## non-crystalline Al₀.₈₆Pb₀.₁₄O₁.₄₃
ML-r²SCAN with HSE06's shift results
remark: a learned potential made the glass; this method failed a lab check
estimated optical band gap E_g from the Tauc plot: 4.40 eV

## non-crystalline Ta₀.₆₅Mg₀.₃₅O₁.₉₇₅
ML-r²SCAN with HSE06's shift results
remark: a learned potential made the glass; this method failed a lab check
estimated optical band gap E_g from the Tauc plot: 4.85 eV

## non-crystalline Si₀.₆₂Ba₀.₂₆Ge₀.₁₂O₁.₇₄
ML-r²SCAN with HSE06's shift results
remark: a learned potential made the glass; this method failed a lab check
estimated optical band gap E_g from the Tauc plot: 5.86 eV

## amorphous Si80Sr12B4Al4 oxide
ML-r²SCAN with HSE06's shift results
remark: a learned potential made the glass; this method failed a lab check
estimated optical band gap E_g from the Tauc plot: 6.92 eV

## non-crystalline sodium silicon oxynitride (Si/(Na+Si) = 0.47, N/(N+O) = 0.11)
ML-r²SCAN with HSE06's shift results
remark: a learned potential made the glass; this method failed a lab check
estimated optical band gap E_g from the Tauc plot: 4.95 eV

## non-crystalline Si₀.₅₁Al₀.₃₉Sr₀.₁O₁.₇₀₅
ML-r²SCAN with HSE06's shift results
remark: a learned potential made the glass; this method failed a lab check
estimated optical band gap E_g from the Tauc plot: 6.43 eV

## amorphous Lu61Nb28Ti11 oxide
ML-r²SCAN with HSE06's shift results
remark: a learned potential made the glass; this method failed a lab check
estimated optical band gap E_g from the Tauc plot: 4.39 eV

## amorphous B63Si22Zn15 oxide
ML-r²SCAN with HSE06's shift results
remark: a learned potential made the glass; this method failed a lab check
estimated optical band gap E_g from the Tauc plot: 6.09 eV

## non-crystalline La₀.₅₅B₀.₁₅Se₀.₃
ML-r²SCAN with HSE06's shift results
remark: a learned potential made the glass; this method failed a lab check
estimated optical band gap E_g from the Tauc plot: 2.33 eV

## amorphous Ga21Si17Se62
ML-r²SCAN with HSE06's shift results
remark: a learned potential made the glass; this method failed a lab check
estimated optical band gap E_g from the Tauc plot: 2.07 eV

## amorphous Hf77Ta23 oxide
ML-r²SCAN with HSE06's shift results
remark: a learned potential made the glass; this method failed a lab check
estimated optical band gap E_g from the Tauc plot: 4.98 eV

## amorphous Sb58Si30Se12
ML-r²SCAN with HSE06's shift results
remark: a learned potential made the glass; this method failed a lab check
estimated optical band gap E_g from the Tauc plot: 0.31 eV